Values estimated by a neural network for materials that may not exist:

an ML model of the study of adsorption in HSE06 (starting from r²SCAN's structures) run on Sc2AsSe (R-3m, No. 166), (10-14)-oriented surface finished: oxygen adsorption energy calculated with the HSE06 hybrid functional = -0.30 eV
ML-BEEF-vdW, on RPBE's structures run on Ir2Si (Pnma, No. 62), (013)-oriented surface finished: BEEF-vdW-computed energy of adsorption for CO = -2.07 eV
ML-RPBE run on Ce2PbC2 (C2/c), (110) surface finished: H adsorption energy (RPBE) = -0.31 eV
ML-BEEF-vdW, on RPBE's structures run on In32CP31 (P-43m), (211) surface finished: E_ads(O) from BEEF-vdW = -0.27 eV
ML-BEEF-vdW, on RPBE's structures run on Lu2MoN3 (Immm, No. 71), (001)-oriented surface finished: E_ads(O) from BEEF-vdW = -0.79 eV
an ML model of the study of adsorption in HSE06 (starting from r²SCAN+rVV10's structures) run on NaNpBr5 (C2/c, No. 15), (010)-oriented surface finished: hydrogen adsorption energy calculated with the HSE06 hybrid functional = 0.61 eV
an ML model of the study of adsorption in HSE06 (starting from r²SCAN's structures) run on K2TiF6 (Fm-3m, No. 225), (110)-oriented surface finished: E_ads of CO (HSE06) = -0.04 eV
ML-r2SCAN run on Cu3Hg3PbS4O4 (P4/mmm, No. 123), (211)-oriented surface finished: NH3 adsorption energy (r2SCAN) = -1.04 eV
ML-r2SCAN run on Ba2BeP2 (Ibam, No. 72), (010)-oriented surface finished: NH2 adsorption energy (r2SCAN) = -0.01 eV
ML-RPBE run on TiMg3Zn (P4/nmm, No. 129), (001)-oriented surface finished: ΔE_ads(OH) at the RPBE level = -1.30 eV
ML-RPBE run on SrSc2Bi2O (P4/mmm), (101) surface finished: N adsorption energy (RPBE) = -0.30 eV
ML-RPBE run on LaEuYIn3Pd (P-4m2, No. 115), (111)-oriented surface finished: ΔE_ads(CO) at the RPBE level = -1.13 eV
an ML model of the study of adsorption in HSE06+D4 (starting from r²SCAN's structures) run on PaS5 (Cmcm, No. 63), (010)-oriented surface finished: ΔE_H* (HSE06+D4) = 0.89 eV
an ML model of the study of adsorption in HSE06+D4 (starting from r²SCAN's structures) run on AlGaSeS2 (Cmc21, No. 36), (010)-oriented surface finished: adsorption energy E_ads of CO calculated using HSE06 with the D4 dispersion correction = -0.19 eV
ML-RPBE run on LiV3Cu3 (Cmmm), (010) surface finished: ΔE_ads(CO) at the RPBE level = -0.85 eV
an ML model of the study of adsorption in HSE06+D4 (starting from r²SCAN+rVV10's structures) run on In2SbP (P-4m2, No. 115), (112)-oriented surface finished: ΔE_H* (HSE06+D4) = 0.30 eV
ML-RPBE run on Ru4Pd4Zn6Te (P4mm, No. 99), (001)-oriented surface finished: H adsorption energy (RPBE) = -0.01 eV
ML-RPBE run on CsAlS2 (C2/c, No. 15), (11-1)-oriented surface finished: ΔE_ads(CO) at the RPBE level = -0.03 eV
ML-RPBE run on Nb7Rh10Ge3 (Cm, No. 8), (001)-oriented surface finished: ΔE_ads(OH) at the RPBE level = -0.82 eV
ML-RPBE run on Y2Rh5C4 (Fmmm, No. 69), (010)-oriented surface finished: ΔE_ads(CO) at the RPBE level = -1.76 eV
ML-r2SCAN run on Nb2Pt (Fmmm, No. 69), (001)-oriented surface finished: r²SCAN ΔE_ads(O) = -2.13 eV
ML-RPBE run on MgNi2Ru9 (P4/mmm, No. 123), (113)-oriented surface finished: ΔE_ads(OH) at the RPBE level = -0.39 eV
an ML model of the study of adsorption in HSE06 (starting from r²SCAN's structures) run on BaCo2B2 (I4/mmm, No. 139), (101)-oriented surface finished: E_ads of CO (HSE06) = -2.28 eV
ML-RPBE run on Mn10Co5Ni3Ge9 (C2/m), (401) surface finished: H adsorption energy (RPBE) = -0.64 eV